Q: What does ML-r2SCAN with HSE06 band edges give for substitutional I on the Se site in B1 Cu1 Se2 in Pna2₁, no. 33 (remark: further charges may be stable)?
A: The transition level ε(1−/0) measured from the VBM is 1.85 eV.

Task: estimate the ML-hybrid DFT (HSE06) result for substitutional As on the Te site in ordered K₁.₅Na₀.₅Te in Ibam, no. 72 (remark: further charges may be stable).
Answer: transition level ε(1−/0) measured from the VBM 1.74 eV

Q: What does ML-r2SCAN+rVV10 with HSE06 band edges give for a native Cl interstitial in ordered MgBr₀.₅Cl₁.₅ in R3̄m, no. 166 (remark: further charges may be stable)?
A: The transition level ε(1−/0) measured from the VBM is 2.63 eV.

Task: estimate the ML-r2SCAN with HSE06 band edges result for substitutional N on the O site in Al2 O7 Si2 in C2/c, no. 15 (remark: further charges may be stable).
Answer: transition level ε(1−/0) measured from the VBM 3.08 eV